{"formula": "Ti3SiC2/Si (100) contact, with interfacial Mg", "xc": "ML-r²SCAN", "interface energy per unit area [J/m^2]": 0.80}
{"formula": "BaMnAsN3", "sg": "Pnma", "xc": "ML-r²SCAN", "predicted band-gap energy [eV]": 0.93}
{"formula": "VPbCsSe4", "sg": "P-1", "case": "at 300 K", "xc": "ML-r²SCAN+rVV10", "lattice thermal conductivity without isotope scattering [W/m·K]": 0.38}
{"formula": "TeCu", "sg": "R-3m", "case": "(0001) surface", "xc": "ML-r²SCAN", "E_ads(F) from r2SCAN [eV]": 0.92}
{"formula": "BeCu/GaAs (100) contact", "xc": "ML-r²SCAN with HSE06 band edges", "remark": "this method failed a lab check", "n-type Schottky barrier height [eV]": 0.67}
{"formula": "Zn3Mg7Li2O11", "sg": "P4/mmm", "xc": "ML-r²SCAN", "hole mass [mₑ]": 1.06}
{"formula": "Nb2Se3/AlN (10-10) contact", "xc": "ML-r²SCAN with HSE06 band edges", "remark": "this method failed a lab check", "n-type Schottky barrier height [eV]": 2.88}
{"formula": "Ti", "sg": "P63/mmc", "case": "Mo as a dilute alloying solute", "xc": "ML-r²SCAN", "ΔH_sol (elemental solute reference) [eV]": 0.59}
{"formula": "bcc Cr (100)/B1 LiF (100) interface", "xc": "ML-r²SCAN+rVV10 with HSE06 band edges", "remark": "this method failed a lab check", "n-type Schottky barrier height [eV]": 4.37}
{"formula": "β-Al1.25Ga0.75O3/β-Al1.5In0.5O3 interface, coherently strained to (010)-oriented β-AlGaO3", "xc": "an ML model of a dielectric-dependent hybrid with spin–orbit coupling", "remark": "this method failed a lab check", "conduction-band edge of β-Al1.5In0.5O3 above that of β-Al1.25Ga0.75O3 [eV]": -0.63}
{"formula": "NpPb2Cs3S6", "sg": "C2/m", "xc": "ML-r²SCAN+rVV10", "effective mass of electrons [mₑ]": 10.5}
{"formula": "amorphous Nb72Ni28 oxide", "xc": "ML-r²SCAN", "remark": "a learned potential made the glass", "total dielectric constant (electronic + ionic)": 21.4}
{"formula": "glassy Sr-doped SiO2 (13 cation % Sr)", "xc": "ML-HSE", "remark": "a learned potential made the glass", "predicted electronic band gap taking tail states into account [eV]": 5.52}
{"formula": "PbTiO3/LaGaO3 on GdScO3(001)", "xc": "an ML model of a dielectric-dependent hybrid with spin–orbit coupling", "remark": "this method failed a lab check", "valence-band edge of PbTiO3 above that of LaGaO3 [eV]": 1.18}
{"formula": "CuCo2Ca3Ge3", "sg": "Pmmm", "xc": "ML-r²SCAN", "predicted band-gap energy [eV]": 0.00}
{"formula": "VTaSr2O6", "sg": "P21/c", "case": "(1 0 -2) surface", "xc": "ML-r²SCAN+U", "specific surface energy [J/m^2]": 1.42}
{"formula": "Sn3CeO8", "sg": "P1", "case": "substitutional scandium impurity at the tin site", "xc": "an ML model of the study of a defect (r²SCAN, against HSE06's band edges)", "remark": "further charges may be stable", "defect formation energy E_f (E_F at midgap, most favorable chemical potentials) [eV]": 0.98}
{"formula": "WTa2ScC4", "sg": "P4/mmm", "xc": "ML-r²SCAN", "remark": "without LO-TO splitting", "highest-frequency Γ mode without LO–TO splitting [1/cm]": 702}
{"formula": "HfMo2O8", "sg": "P-3m1", "xc": "ML-r²SCAN", "formation energy [eV/atom]": -2.54}
{"formula": "Ir2BaO5", "sg": "R-3m", "xc": "ML-r²SCAN", "modulus of rigidity (G) [GPa]": 41.4}
{"formula": "Sm2Hf2O7", "sg": "Fd-3m", "xc": "ML-r²SCAN", "effective mass of electrons [mₑ]": 0.73}
{"formula": "In0.3125Al0.6875As0.6875Sb0.3125/MgS0.25Se0.4375Te0.3125 interface, coherently strained to (110)-oriented InP0.8125Sb0.1875", "xc": "ML-HSE06 with spin–orbit coupling", "remark": "this method failed a lab check", "valence-band edge of In0.3125Al0.6875As0.6875Sb0.3125 above that of MgS0.25Se0.4375Te0.3125 [eV]": 1.37}
{"formula": "Mo (111) contact to ML antimonene", "xc": "ML-r²SCAN+rVV10 with HSE06 band edges", "remark": "this method failed a lab check", "n-type Schottky barrier height [eV]": 1.03}
{"formula": "AlBeLuO4", "sg": "Pnma", "case": "(1 0 0) surface", "xc": "an ML model of the study of adsorption in HSE06 (starting from r²SCAN's structures)", "energy of adsorption of OH from the Heyd–Scuseria–Ernzerhof (HSE06) functional [eV]": 0.91}
{"formula": "V4Y3AlO16", "sg": "C222", "case": "at 300 K", "xc": "ML-r²SCAN", "lattice thermal conductivity without isotope scattering [W/m·K]": 6.7}
{"formula": "La2WN4", "sg": "Pnma", "xc": "ML-r²SCAN, quasi-harmonic to first order", "r²SCAN orientation-averaged coefficient of linear thermal expansion at 300 K [ppm/K]": 7.8}
{"formula": "interface between crystalline Hf3Nb and amorphous Al2O3", "xc": "ML-r²SCAN", "remark": "a learned potential made the glass; this method failed a lab check", "effective work function of the metal on the dielectric [eV]": 3.65}
{"formula": "amorphous SiO2/HfO2 with a mixed-oxide dipole layer (75% V, 25% Ge)", "xc": "ML-r²SCAN", "remark": "a learned potential made the glass; this method failed a lab check; the HfO2 is largely crystalline", "ΔV_th [V]": -0.189}
{"formula": "AuSrY", "sg": "R-3m", "case": "(0001) surface", "xc": "ML-r²SCAN+rVV10", "E_vac − E_F [eV]": 2.67}
{"formula": "Sc2BiP3S9", "sg": "P21/c", "case": "(100) surface, from the bulk band edges", "xc": "ML-HSE", "VBM depth below vacuum [eV]": 6.61}
{"formula": "amorphous Al49Y46Ta5 oxide", "xc": "ML-r²SCAN with HSE06's shift", "remark": "a learned potential made the glass; this method failed a lab check", "predicted Tauc gap [eV]": 5.51}
{"formula": "ZrMgSrSi2O8", "sg": "P21", "xc": "ML-r²SCAN", "predicted band-gap energy [eV]": 5.36}